Machine-learning estimates, not calculations

* NbRh3(100) deposited on TiRe(111): ML-r2SCAN+rVV10 ideal work of separation (W_sep) 5.1 J m-2
* Ir(001) on top of Ti-terminated Ti3SiC2(0001): ML-r2SCAN+rVV10 (remark: this method has passed no lab check, and failed one on pairs that react) separation work 6.8 J m-2
* P63/mmc MoS2(0001) on P4/nmm SrTiN2(001): ML-r2SCAN+rVV10 ideal work of separation (W_sep) 0.6 J m-2
* CuAlS2(110) deposited on ZnTiO3(10-14): ML-r2SCAN+rVV10 ideal work of separation (W_sep) 1.2 J m-2
* CuBr(110) deposited on AgInS2(110): ML-r2SCAN+rVV10 ideal work of separation (W_sep) 0.8 J m-2
* K(110) on top of SrF2(111): ML-r2SCAN+rVV10 (remark: this method failed a lab check: a work of adhesion's change between two substrates) separation work 0.3 J m-2
* MgB2(10-11) deposited on cubic GeTe(100): ML-r2SCAN+rVV10 (remark: this method failed a lab check: work of separation) ideal work of separation (W_sep) 1.3 J m-2
* MgAu(100) deposited on MgSiN2(010): ML-r2SCAN+rVV10 (remark: this method failed a lab check: work of separation) ideal work of separation (W_sep) 1.6 J m-2
* 6H SiC(10-10) deposited on MgO(100): ML-r2SCAN+rVV10 ideal work of separation (W_sep) 1.4 J m-2
* Pt2Si(101) deposited on HoTl(110): ML-r2SCAN+rVV10 ideal work of separation (W_sep) 3 J m-2
* AlB2-type YSi2(10-11) deposited on Pb(111): ML-r2SCAN+rVV10 ideal work of separation (W_sep) 1 J m-2
* Cr3C2(001) deposited on TiAl(110): ML-r2SCAN+rVV10 ideal work of separation (W_sep) 4.6 J m-2
* P-3m1 Ag2F(01-11) on Immm V3B4(001): ML-r2SCAN+rVV10 ideal work of separation (W_sep) 3 J m-2
* Fm-3m YSe(100) on Fm-3m TaN(100): ML-r2SCAN+rVV10 ideal work of separation (W_sep) 1.2 J m-2
* TmTl(110) deposited on LaN(100): ML-r2SCAN+rVV10 (remark: this method failed a lab check: work of separation) ideal work of separation (W_sep) 1.4 J m-2
* W(110) on KMgF3(110) (cubic perovskite structure): ML-r2SCAN+rVV10 (remark: this method failed a lab check: a work of adhesion's change between two substrates) separation work 0.7 J m-2
* Ti5Si3(0001) deposited on MgI2(0001): ML-r2SCAN+rVV10 (remark: this method failed a lab check: work of separation) ideal work of separation (W_sep) 0.6 J m-2
* Au(110) deposited on Sr(0001): ML-r2SCAN+rVV10 ideal work of separation (W_sep) 2.6 J m-2
* Pd3Te2(110) deposited on Ag3AsS4(010): ML-r2SCAN+rVV10 (remark: this method failed a lab check: work of separation) ideal work of separation (W_sep) 0.9 J m-2
* CuAl2(101) deposited on Hf3Si2(111): ML-r2SCAN+rVV10 ideal work of separation (W_sep) 3.2 J m-2
* BeTe(111)B deposited on ZrSiO4(100): ML-r2SCAN+rVV10 ideal work of separation (W_sep) 0.8 J m-2
* TiN(001) on top of 4H-structured SiC(11−20): ML-r2SCAN+rVV10 (remark: this method failed its lab check) separation work 2.1 J m-2
* Fm-3m Ni(100) on P21/c Pd7Se2(001): ML-r2SCAN+rVV10 ideal work of separation (W_sep) 3.4 J m-2
* CuBS2(101) deposited on SrCaSn(100): ML-r2SCAN+rVV10 ideal work of separation (W_sep) 1.4 J m-2